Estimated by a model fitted to DFT

Compound, Symmetry, Case, Theory, Result
InP, F-43m, "interstitial Re atom [+1], zinc-blende", ML-r2SCAN, activation energy for migration 1.19 eV
Ga2O3, C2/m, "helium migration by the interstitial mechanism, β-phase, charge 0", ML-HSE06, hopping barrier for long-range diffusion 0.52 eV
CaF2, Fm-3m, "Nb hopping via vacancies, fluorite-type, on Ca's site, paired with a vacancy of Ca, charge +1", ML-predicted HSE06, hopping barrier for long-range diffusion 3.04 eV
BAs, F-43m, "Zr migration by the vacancy mechanism, zinc-blende, on B's site, paired with a vacancy of B, charge 0", surrogate r2SCAN, migration barrier 3.81 eV
HfO2, Pca21, "Y migration by the vacancy mechanism, polar orthorhombic, on Hf's site, paired with a vacancy of Hf, charge -5", surrogate r2SCAN, migration barrier 2.68 eV
SnO, P4/nmm, "Cr_int in charge state +3, tetragonal", estimated r2SCAN, migration barrier 1.08 eV
ZrO2, -, "diffusing Lu interstitials with charge +1, monoclinic", estimated HSE06, migration barrier 2.29 eV
zinc-blende ZnTe, -, W on interstitial sites in charge state +2, ML-HSE06, kinetic barrier to long-range diffusion 1.33 eV